Values estimated by a neural network for known or invented materials

ML-HSE06 run on Rh(SO3)F [P-1, No. 2] finished: high-frequency dielectric constant ε_∞ = 3.67
ML-r2SCAN and r2SCAN+rVV10 run on COF2 [Pca21] finished: high-frequency dielectric constant ε_∞ = 1.95
ML-r²SCAN run on La2O2(SO4) [C2/c, No. 15] finished: r2SCAN high-frequency relative permittivity = 3.58
ML-HSE06 run on BaAg2GeSe3S [P1] finished: high-frequency dielectric constant ε_∞ = 6.30
ML-HSE06 run on LiSrNb2O6(OH) [P-1] finished: high-frequency dielectric constant ε_∞ = 3.50
ML-HSE06 run on K3YV2O8 [P-3m1, No. 164] finished: high-frequency dielectric constant ε_∞ = 3.00
ML-r²SCAN run on RbAs3O8 [P-3, No. 147] finished: r2SCAN high-frequency relative permittivity = 2.97
ML-HSE06 run on BaZnV2O7 [P21/c, No. 14] finished: high-frequency dielectric constant ε_∞ = 3.48